Learned estimates of DFT results for known or invented materials (not first-principles results).

| Crystal | Space group | Method | Remark | Result |
|---|---|---|---|---|
| a-Sn<sub>0.35</sub>In<sub>0.34</sub>Zn<sub>0.23</sub>Hf<sub>0.08</sub>O<sub>x</sub> | - | ML-r2SCAN | a learned potential made the glass | static dielectric constant 16 |
| Ge<sub>2</sub>TiZr(100) | #129 | ML-r2SCAN | - | work function 4.2 eV |
| RhZn<sub>2</sub>(100) | #205 | ML-RPBE | - | adsorption energy of OOH by RPBE 3.4 eV |
| CuIn<sub>7</sub>La<sub>2</sub> | #99 | ML-r2SCAN | - | estimated band gap 0.0 eV |